Output of a DFT surrogate for known or invented materials:

Calculations on Cu2CoAlSe4 (I-4, tetragonal) (at 300 kelvin) with ML-r2SCAN meta-GGA yield a median lifetime of heat-carrying phonons of 68 ps.